Machine-learning estimates, not calculations

## P-3m1 BaMg2Sb2(0001) on R-3m RbErS2(0001)
estimated r²SCAN+rVV10 results
ideal work of separation (W_sep): 0.2 J m⁻²

## Pm-3m LaAlO3(100) on Pnma MoO3(100)
estimated r²SCAN+rVV10 results
ideal work of separation (W_sep): 1.1 J m⁻²

## cubic TaN(100) on top of V3B2(100)
estimated r²SCAN+rVV10 results
ideal work of separation (W_sep): 5.2 J m⁻²

## Rh(111) on top of NaMgF3(010)
estimated r²SCAN+rVV10 results
remark: this method failed a lab check: work of separation
ideal work of separation (W_sep): 0.6 J m⁻²

## Ba(110) deposited on B-terminated Ta2B(001)
estimated r²SCAN+rVV10 results
remark: this method has passed no lab check, and failed one on pairs that react
separation work: 2.2 J m⁻²

## SiC(100) [F-43m] on top of Sr4P2O(001)
estimated r²SCAN+rVV10 results
ideal work of separation (W_sep): 2.1 J m⁻²

## HoN(100) on top of t-HfO2(001)
estimated r²SCAN+rVV10 results
ideal work of separation (W_sep): 1.6 J m⁻²

## K2Te(110) on top of Sm2O2S(0001)
estimated r²SCAN+rVV10 results
ideal work of separation (W_sep): 0.3 J m⁻²